Within ML-HSE06, La2O9Se2 (#48) is found to have an estimated band gap of 5.65 eV.
Within ML-r2SCAN+rVV10, bilayer Ta2NiSe6 (remark: this method failed a lab check) is found to have a work of adhesion of 0.336 J/m².